RuAl(110) on Ga2O3(0001) (corundum structure)
functional: ML-r2SCAN+rVV10 with HSE06 band edges
Schottky barrier height for electrons: 1.34 eV

K(110) on top of Bi₂O₃(1̄01)
functional: ML-r2SCAN+rVV10 with HSE06 band edges
Schottky barrier height for electrons: 0.53 eV

Au(111) on top of CaMoO₄(112)
functional: ML-r2SCAN+rVV10 with HSE06 band edges
Schottky barrier height for electrons: 1.39 eV

K(110) on top of PbWO₄(101)
functional: ML-r2SCAN+rVV10 with HSE06 band edges
Schottky barrier height for electrons: 0.59 eV